To the reader: each result here is what a machine-learned model estimates the named functional would give, not a calculation or measurement. Some random noise has been added.

In ML-estimated r2SCAN, the minimum segregation energy (interface minus semiconductor interior, at the most favourable site) associated with an extra Pd atom between lattice sites placed at the Na-on-SiGe(110) interface (remark: an idealized interface) is -1.05 eV.
Entry for one Zr atom in an interstitial position at the Si(001) face beneath a layer of TaRh3 (remark: an idealized interface): ML-estimated r2SCAN best-site segregation energy = -3.00 eV.
Next is Nb on SiGe(110) with Zn at an interstitial site at the interface (remark: an idealized interface), where ML-estimated r2SCAN puts the segregation energy (dopant energy at the best interface site minus that inside the semiconductor) at about -3.2 eV.
Our ML-estimated r2SCAN estimate of the energy of segregation (dopant at the optimal interface site minus dopant in the semiconductor) for an interface between PdGe and Ge(111) containing As on the Ge sublattice (remark: an idealized interface) is -1.0 eV.
This section concerns the Bi_Si substitutional defect where Sb meets Si(001) (remark: an idealized interface), whose segregation energy (final minus initial energy as the dopant leaves the semiconductor interior for the best interface site) in ML-estimated r2SCAN is about -0.9 eV.
ML-estimated r2SCAN | Cl at an interstitial site at the interface that Si(111) forms with YS (remark: an idealized interface) | best-site segregation energy (interface minus semiconductor interior) | about -4.05 eV
As for a single S atom replacing Si placed at the Pd2B-on-Si(001) interface (remark: an idealized interface), the dopant segregation energy with ML-estimated r2SCAN comes out at -2.0 eV.
Evaluating the segregation energy (final minus initial energy as the dopant leaves the semiconductor interior for the best interface site) for an interstitial Hf atom where PtGe2 (CaCl2 type) meets Ge(111) (remark: an idealized interface) with ML-estimated r2SCAN gives about -2.91 eV.
The ML-estimated r2SCAN number for the segregation energy (minimum dopant energy over interface sites minus its energy within the semiconductor) of Mn at an interstitial site at the junction of Hf5Ge3 and Si(111) (remark: an idealized interface) is -3.31 eV.
What does ML-estimated r2SCAN give for the dopant segregation energy (best interface site relative to the semiconductor interior, negative if the interface is preferred) of one Te atom in place of a host Si atom at the buried interface of ScPt-covered SiGe(001) (remark: an idealized interface)? -2.40 eV.
If you need the best-site segregation energy for an interstitial Mn atom at the buried interface of amorphous Ga2O3-covered Si3Ge(001) (remark: an idealized interface; a learned potential made the glass), ML-estimated r2SCAN gives -0.1 eV.
The segregation energy per atom (most stable interface position minus a position inside the semiconductor) that ML-estimated r2SCAN assigns to Sb on a host lattice site in the interfacial region of Ag/Si(110) (remark: an idealized interface) is -1.1 eV.
ML-estimated r2SCAN | an extra Zn atom between lattice sites sitting between the Ru2Si film and the SiGe(110) surface (remark: an idealized interface) | interface segregation energy (lowest-energy interface site minus semiconductor bulk site) | -2.1 eV
ML-estimated r2SCAN segregation energy (minimum dopant energy over interface sites minus its energy within the semiconductor) for the Be-on-Si substitution at the Si(001) face beneath a layer of amorphous SiO2 (remark: an idealized interface; a learned potential made the glass): about -1.3 eV.
Note that the ML-estimated r2SCAN interfacial segregation energy (energy at the preferred interface site, taking the semiconductor interior as zero) for B on the Si sublattice placed at the TaMoN (relaxed from COD 1525430)-on-SiGe(110) interface (remark: an idealized interface) is about -0.6 eV.
Evaluating the solute segregation energy (energy with the dopant at its preferred interface site less that with it in the semiconductor) for interstitial Ag at the C49-TiSi2 (C49)/Ge(001) interface (remark: an idealized interface) with ML-estimated r2SCAN gives about -2.0 eV.
For one Zr atom in an interstitial position where Pt2Sn3 (relaxed from COD 1522860) meets Si(110) (remark: an idealized interface), ML-estimated r2SCAN gives the interface segregation energy as -2.53 eV.
The ML-estimated r2SCAN data give the minimum segregation energy (interface minus semiconductor interior, at the most favourable site) for N substituting for Ge at the Ge(110) face beneath a layer of Rh (remark: an idealized interface) as -1.5 eV.
